Estimates, from a fitted model

ML-estimated bandgap [eV]:
CuF1.84Cl0.16 3.19
tin aluminum oxide (SnAl2O5) 5.45
AsS0.75Te0.25I 1.68
lead manganese neodymium oxide (Pb2MnNdO6) 1.38
Sc1.95Sm0.05TeSe2O10 4.21
EuBr2 3.53
Tl5As3Se6S 1.29
Eu3Ag2Si2Se8 2.17